Surrogate-model predictions

compound & space group & system & functional & result \\
\hline
HfO2 (hafnium dioxide) & Pca2_1 & Si-Na pair (Si(Hf)–Na(Hf)) & ML-predicted HSE06 hybrid DFT & binding energy (positive if they attract) (Fermi level at the conduction band's bottom) -0.41 eV \\
monoclinic gallia & - & Li-F pair (Li(i)–F(i)) & estimated HSE06 hybrid DFT & binding energy (positive if they attract) (F_i(0) + Li_i(+1) → F_i–Li_i(+1)) 0.37 eV \\
diamond cubic Si & Fd-3m & vanadium (V, which isn't a vacancy) on Si's site next to interstitial Fe & surrogate HSE06 hybrid DFT & binding energy (positive if they attract) (vanadium_Si(0) + Fe_i(+1) → vanadium_Si–Fe_i(+1)) 0.71 eV \\
h-boron nitride & - & Mn-B pair (Mn(B)–B(N)) & surrogate HSE06 hybrid DFT & binding energy (positive if they attract) (B_N(-2) + Mn_B(-1) → B_N–Mn_B(-3)) -0.19 eV \\
sinoite (disilicon dinitride oxide) & - & Ti-Si pair (Ti(Si)–Si(O)) & ML-HSE06 hybrid DFT & binding energy (positive if they attract) (Si_O(+3) + Ti_Si(0) + h⁺ → Si_O–Ti_Si(+4)) 3.36 eV \\
3C-silicon carbide & F-43m & Ni-H pair (Ni(i)–H(i)) & ML-predicted HSE06 hybrid DFT & binding energy (positive if they attract) (between neutral defects) 0.83 eV \\
monoclinic zirconium oxide & - & Be-Cl pair (Be(i)–Cl(O)) & ML-HSE06 hybrid DFT & binding energy (positive if they attract) (between neutral defects) 0.39 eV \\
GaN (gallium(III) nitride) & - & Hf-Ge pair (Hf(Ga)–Ge(Ga)) & ML-predicted HSE06 hybrid DFT & binding energy (positive if they attract) (Fermi level at the valence band's top) -0.44 eV \\
α-Al2O3 & R-3c & Ge on Al's site next to interstitial vanadium (V, which isn't a vacancy) & estimated HSE06 hybrid DFT & binding energy (positive if they attract) (Ge_Al(-1) + vanadium_i(-1) → Ge_Al–vanadium_i(-2)) 1.9 eV \\